Calculated results with some random noise added

At the approximate HSE06 level, La on Hf's site next to Zr on Hf's site in monoclinic HfO2 shows a binding energy (attraction positive) for La_Hf(-1) + Zr_Hf(0) → La_Hf–Zr_Hf(-1) of -0.12 eV.

At the approximate HSE06 level, the Te_As-V_In pair in CuAu-I ordered InGaAs2 (an ordered alloy) (remark: v_In can rearrange into a lower defect) shows a binding energy, neutral complex from neutral partners of 1.26 eV.

According to approximate HSE06, O on P's site next to Si on In's site in zinc-blende InP [F-43m] has a reaction energy gain for O_P(+1) + Si_In(+1) → O_P–Si_In(+2) of 0.41 eV.

According to approximate r2SCAN, the interstitial K atom in charge state +1 in LaAlO3 [R-3c] (rhombohedral) has a long-range migration barrier (in all three dimensions) of 1.39 eV.

At the approximate r2SCAN level, interstitially diffusing Ge in the +4 charge state in HfSiO4 (zircon-type) (remark: r2SCAN's barrier changed by +0.46 eV from the smaller supercell to the larger, so it may not be converged in the cell's size) shows a migration energy (along [0 0 1]) of 1.38 eV.

According to approximate HSE06, the first-neighbour pair formed by a single Ag atom replacing Si and a single H interstitial in Si-I has an energy released by the reaction Ag_Si(0) + H_i(+1) → Ag_Si–H_i(+1) of 1.18 eV.

At the approximate HSE06 level, the Ta_Hf substitutional defect next to interstitial O in HfZrO4 [Pc] (an ordered alloy) shows an association energy for Ta_Hf(+1) + O_i(0) → Ta_Hf–O_i(+1) of 0.1 eV.

At the approximate HSE06 level, Zn at a Ga site next to Zn in place of one Ga atom in 3C-GaP shows an energy released by the reaction Zn_Ga(-1) + Zn_Ga(-1) + h⁺ → Zn_Ga–Zn_Ga(-1) of -0.14 eV.